Approximate values from a learned model for real and hypothetical materials.

With ML-r2SCAN shifted to the HSE06 gap, we obtain for Ca5ZnAgSF11 (P-1) a refractive index at 589 nm of 1.66.
With ML-r2SCAN shifted to the HSE06 gap, we obtain for Cs$_{2}$RbPuLa$_{5}$ (No. 71) a refractive index at 589 nm of 2.99.
Calculations on La$_{3}$Al$_{7}$Ru$_{2}$Se$_{12}$O$_{6}$ (No. 230) with ML-r2SCAN shifted to the HSE06 gap yield a refractive index at 589 nm of 2.64.
With ML-r2SCAN+rVV10 shifted to the HSE06 gap, we obtain for Al$_{2}$Ge$_{2}$O$_{5}$(OH)$_{4}$ (No. 9) a refractive index at 589 nm of 1.64.
Calculations on Fe2Ag3Cl6F3 (I4/mmm) with ML-r2SCAN+U shifted to the HSE06 gap yield a refractive index at 589 nm of 2.09.
Calculations on BiVO$_{5}$ (No. 15) with ML-r2SCAN shifted to the HSE06 gap yield a refractive index at 589 nm of 2.38.
Calculations on CsK2BiCl6 (R3) with ML-r2SCAN+rVV10 shifted to the HSE06 gap yield a refractive index at 589 nm of 1.78.
Calculations on Ag$_{2}$MgSnTe$_{4}$ (No. 121) with an ML model of an independent-particle absorption spectrum (r2SCAN+rVV10, shifted to HSE06's gap) yield a refractive index at 589 nm of 2.86.